Machine-learning estimates, not calculations

rhombohedral Y₂C(0001)/rhombohedral GeTe(112̄0) interface / ML-r2SCAN+rVV10 (remark: this method failed a lab check: work of separation) / work of separation 2.05 J/m²
hexagonal Co(101̄0)/hexagonal ScB₂(101̄1) interface / ML-r2SCAN+rVV10 / work of separation 3.49 J/m²